Estimates, from a fitted model

For each compound: ML-estimated volume modulus [gigapascals]; ML-estimated nanoindentation hardness [HV]; ML-estimated thermal conductivity [W/mK]
B4Rh, 243 2306 31
Ta2Cu4O9, 114 756 3.1
CaTi(AsO4)2, 74 644 2.9
Mg3Te4O11, 51 471 2.1
HfCu3, 135 407 37
CaCO2, 62 335 5.4
SiAsS, 20.9 255 4.8
Cs3YbSeS2, 19.9 116 0.66
GaSb4, 45.0 229 4.1
Pb3Cr2(SiO4)3 (space group Ia-3d), 128 960 2.6
Zn0.96Cu0.03Pb0.01CO2.3S0.7, 48.7 347 2.3
CuF (copper(I) fluoride), 62 131 2.3
Ge136K24, 54 362 9
Zn0.74Fe0.171Co0.009Mg0.08Al1.99O4, 211 1370 7.7
Cu3Te2Rh, 80 199 3.4
Ta0.08Nb0.92O2, 225 1115 2.6